All results below come from a machine-learned surrogate that estimates what the named method would give; none is a calculation or measurement. Some random noise has been added.

For one Sb atom in place of a host Si atom sitting between the YCu5 (relaxed from COD 2106139) film and the Si(110) surface (remark: an idealized interface), surrogate r2SCAN gives the bulk-to-interface transfer energy (dopant energy at the best interface site minus that in the semiconductor) as about -1.4 eV.
In the case of one F atom in an interstitial position placed at the GdSi (FeB type)-on-Ge(110) interface (remark: an idealized interface), the segregation energy from surrogate r2SCAN is -3.2 eV.
The segregation energy per dopant atom for MoSi2 on Ge(111) with As substituting for Ge at the interface (remark: an idealized interface), according to surrogate r2SCAN, is -1.2 eV.
Applied to the Er/Si(110) interface with Be substituting for Si (remark: an idealized interface), surrogate r2SCAN gives the segregation energy (dopant energy at the best interface site minus that inside the semiconductor) as -2.5 eV.
